# Approximate values from a learned model for known or invented materials

When C5H8ClN5O6 (P-1) is calculated with ML-DFT-HSE06, the predicted Eg (direct) is 3.78 eV.
We ran ML-r2SCAN+U on Li2Be3Ge3O10 (P2/c) and found that its predicted Eg (direct) is 4.70 eV.
When SnGeS4 (I-4) is calculated with ML-DFT-HSE06, the predicted Eg (direct) is 3.12 eV.
We ran ML-GW (G0W0 from r2SCAN) on Cs2ScPu3O12 (R-3m) and found that its predicted Eg (direct) is 1.99 eV.
We ran ML-DFT-HSE06 on NaKPtSe2 (Imm2) and found that its predicted Eg (direct) is 2.47 eV.
We ran ML-DFT-r2SCAN on SrCa2BiAs (P4/mmm) and found that its predicted Eg (direct) is 0.38 eV.
We ran ML-DFT-HSE06 on La2Te3 (R-3m) and found that its predicted Eg (direct) is 2.33 eV.
We ran ML-r2SCAN+U+rVV10 on NiCoVO5 (P21/c) and found that its predicted Eg (direct) is 1.94 eV.
When GdNiPr5O10 (P2_1/c) is calculated with ML-DFT-HSE06 (remark: 4f levels left out), the predicted Eg (direct) is 4.47 eV.
We ran ML-DFT-HSE06 on CeMn4O10 (I4/mmm) and found that its predicted Eg (direct) is 2.58 eV.
We ran ML-DFT-r2SCAN on LaWO4Cl (C2/m) and found that its predicted Eg (direct) is 4.05 eV.
We ran ML-DFT-HSE06 on LiSiSeS (P2_1/c) and found that its predicted Eg (direct) is 3.21 eV.
We ran ML-r2SCAN+U on MnFeSnF9 (P-1) and found that its predicted Eg (direct) is 1.56 eV.
When K3Ga2P3 (P2_1/m) is calculated with ML-DFT-HSE06, the predicted Eg (direct) is 2.20 eV.
We ran ML-r2SCAN+rVV10 on Cs4ZnAs2 (Pm-3n) and found that its predicted Eg (direct) is 1.20 eV.
When C5H4ClN2O2Rh (P2_1/c) is calculated with ML-r2SCAN+rVV10, the predicted Eg (direct) is 1.80 eV.
We ran ML-DFT-HSE06 on Zn7CdSi7Ag14S29 (I-42m) and found that its predicted Eg (direct) is 2.50 eV.
When Ca2Sc2O5Se2 (C2/m) is calculated with ML-DFT-HSE06, the predicted Eg (direct) is 2.05 eV.
When KLiTlCl3 (P2_1/m) is calculated with ML-DFT-HSE06, the predicted Eg (direct) is 4.89 eV.
When YLuZrCoO6 (P-1) is calculated with ML-r2SCAN+U, the predicted Eg (direct) is 3.50 eV.
When LiTiVO4 (Imma) is calculated with ML-r2SCAN+U, the predicted Eg (direct) is 1.07 eV.
When Sr4NiO8 (Cmmm) is calculated with ML-r2SCAN+U, the predicted Eg (direct) is 0.64 eV.
When Mg12Si3O16(OH)4 (P4_2/n) is calculated with ML-DFT-PBEsol, the predicted Eg (direct) is 4.82 eV.
We ran ML-DFT-r2SCAN on LaPO3 (P2_1/c) and found that its predicted Eg (direct) is 3.88 eV.